Estimated by a model fitted to DFT

| compound | theory | remark | work of separation [J/m²] |
|---|---|---|---|
| film of body-centered cubic V(111) on face-centered cubic Au(110) | ML-predicted r2SCAN+rVV10 | - | 4 |
| film of hexagonal Si$_3$N$_4$(10-10) on cubic SrS(100) | ML-predicted r2SCAN+rVV10 | - | 1.27 |
| film of rutile-type RuO$_2$(110) on rhombohedral CaCN$_2$(01-12) | ML-predicted r2SCAN+rVV10 | this method failed a lab check: work of separation | 0.99 |
| film of cubic V$_3$Si(110) on tetragonal SnO$_2$(110) | ML-predicted r2SCAN+rVV10 | this method failed a lab check: work of separation | 3.62 |
| film of hexagonal V$_2$AlC(0001) on cubic ZrB$_{12}$(111) | ML-predicted r2SCAN+rVV10 | - | 7.68 |
| film of cubic Sc$_3$InN(110) on orthorhombic P(010) | ML-predicted r2SCAN+rVV10 | this method failed a lab check: work of separation | 1.73 |
| film of rhombohedral CdCl$_2$(0001) on trigonal Sm$_2$O$_2$S(01-11) | ML-predicted r2SCAN+rVV10 | - | 0.34 |
| C49-structured TiSi$_2$(001)–Cu$_3$Au(111) interface | ML-predicted r2SCAN+rVV10 | this method has passed no lab check, and failed one on pairs that react | 2.82 |
| film of hexagonal PtSn(10-11) on rhombohedral CuGaO$_2$(01-12) | ML-predicted r2SCAN+rVV10 | this method failed a lab check: work of separation | 1.17 |
| Pm-3m PdCu3(111) on P-4m2 InGaSb2(100) [zincblende (110)] | ML-predicted r2SCAN+rVV10 | this method failed a lab check: work of separation | 1.71 |
| film of chalcopyrite CuBS$_2$(110) on β-ThCl$_4$(101) | ML-predicted r2SCAN+rVV10 | - | 0.22 |
| Fm-3m ScB12(111) on P63/mmc WS2(0001) | ML-predicted r2SCAN+rVV10 | this method failed a lab check: work of separation | 0.74 |
| P213 RuSi(100) on I4/mmm Ca4Bi2O(001) | ML-predicted r2SCAN+rVV10 | - | 1.88 |
| Pnma SrCaSi(001) on P-3m1 SrMg2Sb2(0001) | ML-predicted r2SCAN+rVV10 | - | 1.29 |
| Fm-3m Co2FeAl(111) on Fd-3m Si(111) | ML-predicted r2SCAN+rVV10 | this method failed a lab check: work of separation | 4.4 |
| film of cubic RuTe$_2$(100) on tetragonal PdS(001) | ML-predicted r2SCAN+rVV10 | - | 0.97 |
| film of trigonal Se(10-10) on tetragonal Ba$_2$TiSi$_2$O$_8$(100) | ML-predicted r2SCAN+rVV10 | - | 0.41 |
| film of cubic LaRh$_2$(110) on hexagonal TaB$_2$(10-11) | ML-predicted r2SCAN+rVV10 | - | 3.3 |
| film of monoclinic Pd$_7$Se$_2$(001) on cubic LuRh$_2$(110) | ML-predicted r2SCAN+rVV10 | - | 3.42 |
| film of β-Co(111) on B32 LiGa(110) | ML-predicted r2SCAN+rVV10 | - | 2.91 |
| film of bct In(001) on B1 TbTe(100) | ML-predicted r2SCAN+rVV10 | - | 0.81 |
| film of trigonal NiTe$_2$(0001) on cubic ScPtSb(100) | ML-predicted r2SCAN+rVV10 | this method failed a lab check: work of separation | 1.03 |
| Im-3m Ta(111) on Cmcm CaAg(001) | ML-predicted r2SCAN+rVV10 | - | 2.19 |